Provenance: each value below was estimated by a machine-learned model emulating the named method, and none was calculated or measured. Some random noise has been added.

With the ML-predicted hybrid DFT (HSE06) functional, the binding energy (positive if they attract) (between neutral defects) for the Pt_Ge–B_Ge pair in α-quartz GeO2 (P3_121, No. 152) works out to 2.03 eV.
At the ML-predicted DFT (r2SCAN) level, the interface segregation energy (lowest-energy interface site minus semiconductor bulk site) for a single In atom replacing Si at the HfRh3/Si(110) interface (remark: an idealized interface) is -1.75 eV.
For a vanadium interstitial paired with a substitutional cobalt impurity at the germanium site in zincblende Si₀.₅Ge₀.₅ (No. 216, compositionally ordered alloy), the ML-predicted hybrid DFT (HSE06) pairing energy (positive if bound) for neutral defects is 2.4 eV.
System: the rhenium–tantalum complex (Re(Ge)–Ta(Si)) in zincblende Si₀.₅Ge₀.₅ (F4̄3m, atomically ordered alloy); functional: ML-predicted hybrid DFT (HSE06); pair binding energy (neutral defects, energy cost of separating the pair): 1.6 eV.
With the ML-predicted hybrid DFT (HSE06) functional, the E_b (> 0 is attractive) for neutral pair from neutral constituents for substitutional tin on the germanium site adjacent to substitutional zinc on the silicon site (SnGe–ZnSi) in zinc-blende SiGe (modeled as an ordered alloy) works out to 0.46 eV.
At the ML-predicted DFT (r2SCAN) level, the best-site segregation energy (interface minus semiconductor interior) for Na at an interstitial site located at the Ge(110)/Sc boundary (remark: an idealized interface) is about -1.4 eV.
The value we adopt for the ML-predicted r2SCAN+rVV10 film-substrate work of separation (including relaxation, with the impurity remaining on the surface where it is more stable) of an interface holding C impurities at 4.8e14 cm⁻² between Pd(001) and YOF(0001) (remark: this method failed a lab check: a work of adhesion's change between two substrates) is 0.50 J/m2.
For vanadium on the indium site complexed with boron on the gallium site in CuAu-I ordered GaInAs$_{2}$ (ordered mixed crystal), ML-predicted hybrid DFT (HSE06) gives the association energy (neutral defects, isolated defects minus complex) as about 0.4 eV.
In this work, the stepwise interstitial binding energy for one vanadium atom in an interstitial position added to a vacant site bordered by four B in substitutional positions in Ge (germanium) (remark: all defects neutral) at the ML-predicted hybrid DFT (HSE06) level is 3.93 eV.
[ML-predicted hybrid DFT (HSE06)] The binding energy of the added interstitial for diamond-cubic Ge (Fd-3m) containing an interstitial B atom attached to the Sn3V cluster (remark: all defects neutral) is 4.68 eV.
When H on S's site next to interstitial Cr in zinc-blende ZnS (F-43m) is treated with ML-predicted hybrid DFT (HSE06), the binding energy (neutral pair from neutral constituents, energy released on pairing) is 2.2 eV.
The stepwise interstitial binding energy that ML-predicted hybrid DFT (HSE06) assigns to Ge containing a single Zn interstitial attached to the vacancy-centred N3V cluster (remark: all defects neutral) is 3.2 eV.
Checked the ML-predicted hybrid DFT (HSE06) binding energy for neutral defects (positive if bound) for interstitial B next to interstitial Nb in 3C-SiC (F-43m) and got 1.7 eV.
